- PtSn$_{3}$O$_{8}$ [P2/m, No. 10]: ML-HSE06 electronic part of the relative permittivity (ε$_{el}$) 4.6
- β-Ga$_{2}$O$_{3}$/β-AlGaO$_{3}$ heterojunction, pseudomorphic on β-Al$_{0.5}$In$_{0.5}$GaO$_{3}$(010): an ML model of a dielectric-dependent hybrid + SOC (remark: this method failed a lab check) conduction-band edge of β-AlGaO$_{3}$ above that of β-Ga$_{2}$O$_{3}$ 1.0 eV
- Ti$_{2}$CCl$_{2}$–single-layer SnS$_{2}$ interface: ML-r2SCAN+rVV10 with HSE06 band edges (remark: this method failed a lab check) Schottky barrier Φ$_{n}$ 0.3 eV
- ScAl$_{2}$CON [R-3m, No. 166], (0001)-oriented surface: ML-r2SCAN E$_{vac}$ − E$_{VBM}$ 4.2 eV
- AuHfN [I4/mmm, No. 139]: ML-r2SCAN modulus of rigidity 56 GPa
- CaAg$_{6}$O$_{4}$ [Pnna, No. 52], (121)-oriented surface: ML-r2SCAN E$_{surf}$ 0.8 J/m^2
- As–Sb–Te–Se glass (13 at.% As, 11 at.% Sb, 18 at.% Te and 58 at.% Se): an ML model of a learned potential density (d) 4.8 g cm⁻³
- K$_{3}$ReO$_{5}$ [P2$_{1}$, No. 4]: ML-r2SCAN0 static dielectric constant κ 7